Output of a DFT surrogate for possibly hypothetical materials

Calculations on AlWO4 (aluminum tungsten oxide) [Immm] (temperature: 300) with ML-r²SCAN yield a mean lattice thermal conductivity with one isotope of each element at 300 K by the Boltzmann equation in r2SCAN of 26.3 W/(m K). With ML-r²SCAN, we obtain for the (011) surface plane of ReB3As3W6 [Ibam] a surface energy of 2.06 J/m2. With ML-r²SCAN+rVV10, we obtain for amorphous SiBON (22 at.% Si, 15.9 at.% B, 50.3 at.% O and 11.8 at.% N) (remark: a learned potential made the glass) a density of 2.16 g/cm³. Calculations on RuGa on CdS(0001) with ML-r²SCAN yield an interface energy of 0.66 J/m². Calculations on amorphous Te-Se-Ga-In (34 at.% Se, 27 at.% Ga and 5 at.% In, balance Te) with ML-r²SCAN (remark: a learned potential made the glass) yield a static dielectric constant of 17.1. With an ML model of a learned potential, we obtain for amorphous Te-As-Se-Sb (19 at.% As, 10 at.% Se and 9 at.% Sb, balance Te) a density of 5.57 g/cm³. Calculations on TiO2(101) [I4_1/amd] grown on tetragonal LaCuOSe(100) with ML-r²SCAN+rVV10 (remark: this method failed a lab check) yield a work of separation of 0.92 J/m². Calculations on the ilmenite-structured ZnTiO3(10−14)/Pt(111) interface with ML-r²SCAN+rVV10 with HSE06 band edges yield an electron barrier of 2.04 eV.